formula	space group	method	result
Mg5AgAu4	P4/mmm	ML-r²SCAN	average interband dielectric loss factor ε″ over the 800–2500 nm band 28.3
Sc6IrAl2	P-62m	ML-r²SCAN	electronic density of states at the Fermi level N(E_F) 0.80 per eV per atom
orthorhombic Ba6Ta3Ti9Zn8Au	Cmmm, orthorhombic	ML-r²SCAN	stiffness matrix element C44 19.3 GPa
HfThInAu9	R3m	ML-r²SCAN	optical dielectric constant (imaginary part, 633 nm) 19.3
monoclinic LaRh9Zn3	C2/m, monoclinic	ML-r²SCAN	ε″ (interband, 0.75 eV) 82
tetragonal CoY2Pd3	P4/mmm, tetragonal	ML-r²SCAN	ε″ (interband, 0.75 eV) 43.2
tetragonal SrLa3Mg4	P4/mmm, tetragonal	ML-r²SCAN	ε″ (interband, 5 eV) 3.55
Cs2Cu3SnF12	R-3m	ML-r²SCAN+U	estimated E_g^dir 2.77 eV